Estimates from a network trained on simulations for materials that may not exist:

1. non-crystalline Si₀.₅₉B₀.₃₂Al₀.₀₉O₁.₄₄₃N₀.₂₃₅: ML-r²SCAN+rVV10 (remark: a learned potential made the glass) mass density ρm 2.2 g/cm3
2. non-crystalline Si₃₀Te₄₉S₂₁: ML-r²SCAN+rVV10 (remark: a learned potential made the glass) mass density ρm 3.8 g/cm3